Machine-learning estimates, not calculations

ML-estimated r2SCAN+rVV10 predicts that a Ca(001) coating on B-terminated CuAl2-type Mo2B(001) (remark: this method has passed no lab check, and failed one on pairs that react) has an ideal work of separation (W_sep) of 2.48 J m-2.
ML-estimated r2SCAN+rVV10 predicts that I4/mmm Pa(110) on Fm-3m ThGe(100) has a separation work of 2.36 J m-2.
ML-estimated r2SCAN+rVV10 gives ZrNi3(10-10) deposited on CuInS2(101) (remark: this method failed a lab check: work of separation) a separation work of 2.42 J m-2.
ML-estimated r2SCAN+rVV10 predicts that LaRh2(110) deposited on Ta2C(01-11) has a separation work of 3.8 J m-2.
ML-estimated r2SCAN+rVV10 predicts that TiAl(001) deposited on TaAs(103) has a separation work of 4.07 J m-2.
ML-estimated r2SCAN+rVV10 predicts that MgAu(100) deposited on IrO2(100) has a separation work of 3.55 J m-2.
ML-estimated r2SCAN+rVV10 gives CeO2(110) deposited on PbTi3O7(100) a separation work of 1.49 J m-2.
ML-estimated r2SCAN+rVV10 gives body-centered cubic W(111) deposited on Ba3As2O8(0001) (remark: this method failed a lab check: work of separation) a separation work of 0.81 J m-2.
ML-estimated r2SCAN+rVV10 predicts that Gd2BiO2(001) deposited on CrSb(10-10) has a separation work of 1.84 J m-2.
ML-estimated r2SCAN+rVV10 predicts that a Pt(111) coating on Sr-terminated orthorhombic perovskite-type SrZrO3(101) (remark: this method failed a lab check: a work of adhesion's change between two substrates) has an ideal work of separation (W_sep) of 1.22 J m-2.
ML-estimated r2SCAN+rVV10 gives Pm-3m LaSn3(100) on Fm-3m Co(100) a separation work of 3.12 J m-2.
ML-estimated r2SCAN+rVV10 predicts that a Pb(111) coating on CoO-terminated delafossite-type PtCoO2(01−11) (remark: this method has passed no lab check, and failed one on pairs that react) has an ideal work of separation (W_sep) of 1.67 J m-2.